Formula	Space group	Functional	Remark	Result
BaAs2GeS4	I222	ML-r2SCAN+rVV10	-	elastic constant C12 21 GPa
Sr4Co2O7	C2/m	ML-r2SCAN+U	-	energy of the lowest non-ferromagnetic order relative to the ferromagnetic state -66 meV per magnetic atom
Tl(0001)/ζ-Fe2N-structured Mo2C(110) interface	-	ML-r2SCAN+rVV10	this method failed a lab check	work of adhesion (capped at twice the metal surface energy) 0.9 J/m²
SrPdSO6	P312	ML-r2SCAN	-	vib. free energy (1000 K) -169 meV atom⁻¹
Ta2V3Si	R-3m	ML-r2SCAN	-	cohesive energy of the solid 6.1 eV/atom
Y2O2(SO4)	I-42m	ML-HSE06	-	birefringence 0.04
Ru4RhPt	Cmmm	ML-r2SCAN	-	spin-orbit-corrected formation energy per atom 0.0 eV/atom
NaAsW2O8	I-4	ML-r2SCAN	-	mean atomic volume 13 Å³ per atom